Source of all values: a machine-learned model estimating the named method's output, not calculations or measurements. Some random noise has been added.

Within surrogate HSE06, the pairing energy (isolated defects minus complex) for neutral pair from neutral constituents for the Au(i)-Cl(O) complex in beta-Ga2O3 comes to about 1.12 eV.
For As(Zr)-Oᵢ in monoclinic ZrO₂, the surrogate HSE06 binding energy of the complex for neutral defects (> 0 is attractive) is about 2.7 eV.
We consider a Si_C-Na_i pair in diamond (C), for which the surrogate HSE06 pair binding energy (energy released on pairing) for neutral pair from neutral constituents is 0.26 eV.
With surrogate HSE06, the binding energy (neutral pair from neutral constituents, positive if bound) for a Ge atom occupying an Al lattice site next to a Sc atom occupying an Al lattice site in zinc-blende AlAs is 0.4 eV.
System: the Ti_i–N_i center in C (Fd-3m, no. 227); functional: surrogate HSE06; association energy (neutral pair from neutral constituents, isolated defects minus complex): about 6.0 eV.
Density functional theory with surrogate HSE06 puts the association energy (neutral pair from neutral constituents, positive = bound) for interstitial C next to interstitial Ru in wurtzite BeO (P63mc) at about 4.57 eV.
In the case of a Bi-on-Mg substitution neighboring interstitial Li (Bi(Mg)–Li(i)) in MgO (magnesium oxide), the binding energy for neutral pair from neutral constituents (> 0 is attractive) from surrogate HSE06 is 0.3 eV.
When a defect pair of a chlorine substitutional on nitrogen and an oxygen substitutional on nitrogen in c-BN is treated with surrogate HSE06, the E$_{bind}$ for neutral pair from neutral constituents (positive means attraction) is 2.0 eV.
